A machine-learned model estimated all of the following values to approximate the stated functional; they are not calculations or measurements. Some random noise has been added.

The interfacial work of separation obtained with ML-estimated r2SCAN+rVV10 for Pd(111) on PdCoO2(01-12) (delafossite structure) with H at 3/4 monolayer coverage where the two meet (remark: this method has passed no lab check, and failed one on pairs that react) is 1.3 J/m2.
The ML-estimated r2SCAN functional places the relaxed film-substrate work of separation for Rh(001) on polar orthorhombic hafnia-type HfO2(100) with C at a dose of 7.9e14 cm^-2 trapped beneath the film (remark: not checked against measurements) at about 0.1 J/m².
The table lists the ML-estimated r2SCAN work of separation (relaxed, with the impurity staying on whichever surface gives the lower energy) for the TiN(001)-on-Ta3N5(110) (pseudobrookite structure) interface carrying 11.6 atoms/nm² of Cr (remark: not checked against measurements) as 2.5 J/m2.
For reference, the ML-estimated r2SCAN+rVV10 work of separation (relaxed, with the impurity staying on whichever surface gives the lower energy) for Cd(0001) on V-ended aluminium diboride-type VB2(0001) with C impurities at 1.5e15 cm⁻² where the two meet (remark: this method has passed no lab check, and failed one on pairs that react) is 0.5 J/m2.
ML-estimated r2SCAN+rVV10 relaxed film-substrate work of separation for Ag(001) on C49-type TiSi2(111) with 7.8 atoms/nm² of F where the two meet (remark: this method has passed no lab check, and failed one on pairs that react): 0.73 J/m2.
In the ML-estimated r2SCAN+rVV10 description of the Ni(001)/rock salt-type MgO(001) boundary decorated with Zr at a dose of 6.3e14 cm^-2 (remark: this method failed a lab check: a work of adhesion's change between two substrates), the work of adhesion (energy per area to part the interface into relaxed surfaces, leaving the impurity where the energy is lower) is 1.5 J/m².
The table lists the ML-estimated r2SCAN relaxed work of separation for Cu3Au(111) on CrB-type VB(101) with Cr at 3.0 atoms per nm² where the two meet (remark: not checked against measurements) as 3.20 J/m2.
